ML estimates (not calculations)

[ML-DFT (r2SCAN)] ScZrRuAl in F-43m (remark: probably metallic, and in good metals electrons carry most of the heat): minimum lattice thermal conductivity = 0.98 W/(m K)
[ML-r2SCAN+rVV10] Cu3Ga4Se8 in P-4 (remark: probably metallic, and in good metals electrons carry most of the heat): minimum lattice thermal conductivity = 0.590 W/(m K)